{"formula": "a-Ta-Al-Nb-O (cation ratio Ta:Al:Nb = 85:10:5)", "xc": "ML-r²SCAN+rVV10", "remark": "a learned potential made the glass", "density [g/cm³]": 6.99}
{"formula": "a-Se-Te-Ge (16 at.% Te and 5 at.% Ge, balance Se)", "xc": "ML-r²SCAN+rVV10", "remark": "a learned potential made the glass", "density [g/cm³]": 4.52}
{"formula": "amorphous Fe-B-Cu alloy (20 at.% B and 9 at.% Cu, balance Fe)", "xc": "ML-DFT (r2SCAN)", "remark": "a learned potential made the glass", "density [g/cm³]": 7.45}
{"formula": "a-Te-Si-Sb (28 at.% Si and 12 at.% Sb, balance Te)", "xc": "ML-r²SCAN+rVV10", "remark": "a learned potential made the glass", "density [g/cm³]": 4.66}
{"formula": "amorphous Ag90Te5Al5 oxide", "xc": "ML-r²SCAN+rVV10", "remark": "a learned potential made the glass", "density [g/cm³]": 7.33}
{"formula": "amorphous aluminum tellurium oxide (Al0.64Te0.36O1.68)", "xc": "ML-r²SCAN+rVV10", "remark": "a learned potential made the glass", "density [g/cm³]": 4.28}
{"formula": "a-Co-B-Si (44 at.% B and 11 at.% Si, balance Co)", "xc": "ML-DFT (r2SCAN)", "remark": "a learned potential made the glass", "density [g/cm³]": 6.77}
{"formula": "amorphous Si69Y31 oxide", "xc": "ML-r²SCAN+rVV10", "remark": "a learned potential made the glass", "density [g/cm³]": 3.26}
{"formula": "amorphous germanium tin tungsten oxide (Ge0.47Sn0.42W0.11O2.11)", "xc": "ML-r²SCAN+rVV10", "remark": "a learned potential made the glass", "density [g/cm³]": 5.27}
{"formula": "amorphous Zn61Al39 oxynitride with 12% N", "xc": "ML-r²SCAN+rVV10", "remark": "a learned potential made the glass", "density [g/cm³]": 4.40}
{"formula": "amorphous Al43Sn38In19 oxide", "xc": "ML-r²SCAN+rVV10", "remark": "a learned potential made the glass", "density [g/cm³]": 5.45}
{"formula": "amorphous Zr-P-Ta-W alloy (17 at.% P, 6 at.% Ta and 5 at.% W, balance Zr)", "xc": "ML-DFT (r2SCAN)", "remark": "a learned potential made the glass", "density [g/cm³]": 7.31}
{"formula": "amorphous Fe-Co-B alloy (24 at.% Co and 13 at.% B, balance Fe)", "xc": "ML-DFT (r2SCAN)", "remark": "a learned potential made the glass", "density [g/cm³]": 7.73}
{"formula": "a-Ge-Se-Te (18 at.% Se and 10 at.% Te, balance Ge)", "xc": "ML-r²SCAN+rVV10", "remark": "a learned potential made the glass", "density [g/cm³]": 5.15}
{"formula": "amorphous aluminum tellurium zinc oxide (Al0.39Te0.34Zn0.27O1.535)", "xc": "ML-r²SCAN+rVV10", "remark": "a learned potential made the glass", "density [g/cm³]": 4.71}
{"formula": "amorphous Hf-P-Pd alloy (30 at.% P and 23 at.% Pd, balance Hf)", "xc": "ML-DFT (r2SCAN)", "remark": "a learned potential made the glass", "density [g/cm³]": 11.32}